Output of a DFT surrogate for real and hypothetical materials (not simulated directly).

Crystal & Space group & System & Theory & Remark & Result \\
\hline
KRbBe$_2$V$_2$O$_8$ & #33 & - & ML-DFT (r2SCAN) & - & electronic permittivity by r2SCAN 3.00 \\
Mg3Ni on amorphous HfSiO4 & - & - & ML-DFT (r2SCAN) & a learned potential made the glass & unrelaxed work of separation 1.31 J/m² \\
melt-quenched amorphous Nb$_2$O$_5$–TiO$_2$–In$_2$O$_3$ (33.1 mol% Nb$_2$O$_5$, 46.2 mol% TiO$_2$, 20.8 mol% In$_2$O$_3$) & - & - & ML-r2SCAN with HSE06's shift & a learned potential made the glass; this method failed a lab check & estimated Tauc gap 4.10 eV \\
Ta2NiTe4 & C2/m & - & ML-DFT (r2SCAN) & - & shear modulus 38.8 GPa \\
LaY$_2$In$_3$Te$_6$(11$\bar{2}$2) & #143 & - & an ML model of the study of adsorption in HSE06 (starting from r2SCAN+rVV10's structures) & - & adsorption energy of S by HSE06 -0.63 eV \\
BaNa2CrSe4 & I222 & - & ML-hybrid DFT (HSE06) & - & estimated band gap 0.93 eV \\
Zr$_6$In$_2$S & #225 & - & ML-DFT (r2SCAN) & - & shear modulus 37.1 GPa \\
β-(Al$_{0.75}$Ga$_{0.25}$)$_2$O$_3$/β-(Al$_{0.625}$Ga$_{0.375}$)$_2$O$_3$ heterojunction on a (010) β-Ga$_2$O$_3$ substrate & - & - & an ML model of a dielectric-dependent hybrid+SOC & this method failed a lab check & electron barrier from the first layer into the second -0.17 eV \\
PdZn on AlGaN$_2$(10$\bar{1}$0) & - & - & ML-r2SCAN with HSE06 band edges & this method failed a lab check & electron barrier 2.21 eV \\
zinc telluride/InGaP (62.5% In) heterojunction on a (001) GaAs substrate & - & - & ML-HSE06+SOC & this method failed a lab check & hole barrier from the first layer into the second 0.77 eV \\
Sr$_7$ZnSbP$_{17}$ & #146 & - & ML-r2SCAN+rVV10 & without LO-TO splitting & highest zone-center phonon frequency 447 cm⁻¹ \\
NaTaO3/BiScO3 on SrTiO3(001) & - & - & an ML model of a dielectric-dependent hybrid+SOC & this method failed a lab check & electron barrier from the first layer into the second 0.27 eV \\
(B,U)O$_x$-inserted amorphous SiO$_2$/HfO$_2$ (inserted cations: 75% B, 25% U) & - & - & ML-DFT (r2SCAN) & a learned potential made the glass; this method failed a lab check; the HfO2 is largely crystalline & threshold shift -0.265 V \\
film of iridium(001) on zinc metatitanate (0001) & - & - & ML-r2SCAN+rVV10 & this method failed a lab check & work of separation 1.34 J/m² \\
amorphous Al41Y38B21 oxide & - & - & ML-r2SCAN+rVV10 & a learned potential made the glass & Young's modulus 109 GPa \\
rhenium on InGaP$_2$(110) & - & - & ML-DFT (r2SCAN) & - & interface energy 1.17 J/m² \\
Pd5ZnS & P4/mmm & neutral S vacancy, S-rich & ML-DFT (r2SCAN) & - & formation energy 2.30 eV \\
PrTlO$_3$(001) (Pnma) covered by titanium dioxide (112) (I4$_1$/amd), coincidence cell 3 & - & - & ML-r2SCAN+rVV10 with HSE06 band edges & 4f levels left out & valence offset (film less substrate) -0.57 eV \\
MgRu$_2$Si$_2$ & #139 & - & ML-DFT (r2SCAN) & - & plasma frequency 3.72 eV \\
melt-quenched amorphous PbO–TiO$_2$–La$_2$O$_3$–Bi$_2$O$_3$ (53.8 mol% PbO, 29.2 mol% TiO$_2$, 9.9 mol% La$_2$O$_3$, 7 mol% Bi$_2$O$_3$) & - & - & ML-r2SCAN with HSE06's shift & a learned potential made the glass; this method failed a lab check & estimated Tauc gap 3.11 eV \\
melt-quenched amorphous Ga$_{15}$Si$_{30}$Se$_{55}$ (at.%) & - & - & ML-r2SCAN+rVV10 & a learned potential made the glass & formation energy -0.36 eV/atom \\
Mg$_6$In$_2$N & #225 & - & ML-DFT (r2SCAN) & - & bulk modulus 55 GPa \\
Ag$_2$ZnO$_2$ & #96 & - & ML-hybrid DFT (HSE06) & - & electronic permittivity 5.47 \\
P63mc InN(10-10) on Pnnm FeAs2(101) & - & - & ML-r2SCAN+rVV10 with HSE06 band edges & - & valence offset (film less substrate) -0.82 eV \\
RbYSe$_2$ & #141 & - & ML-hybrid DFT (HSE06) & - & estimated band gap 2.76 eV \\
film of CuPd(110) on vanadium carbide (001) & - & - & ML-r2SCAN+rVV10 & this method failed a lab check & work of separation 2.67 J/m² \\
GeAs$_2$O$_5$ & #25 & - & ML-r2SCAN, without spin-orbit coupling, over all directions & - & mean electron effective mass 0.69 electron masses \\
SiCH2 & P3m1 & (0001) surface & ML-DFT (r2SCAN) & - & ionization potential 4.72 eV \\
FrAu3Se2 & P-3m1 & (0001) surface & ML-r2SCAN+rVV10 & - & surface energy 0.27 J/m² \\
La11SiSb5Te4O6 & P4/n & - & ML-r2SCAN+rVV10 & - & bulk modulus 66 GPa \\
AgAlTa$_2$O$_7$ & #14 & - & ML-r2SCAN+U & - & mean electron effective mass 1.21 electron masses \\
Sr$_{0.5}$Pb$_{0.5}$TiO$_3$/calcium stannate heterojunction on a (001) KTaO$_3$ substrate & - & - & an ML model of a dielectric-dependent hybrid+SOC & this method failed a lab check & hole barrier from the first layer into the second 1.80 eV \\